Calculated results with some random noise added

According to approximate r2SCAN, fluorine diffusing interstitially in 4H-SiC [P6₃mc] (singly negative) has a migration barrier (within the (0 0 1) plane) of 2.48 eV.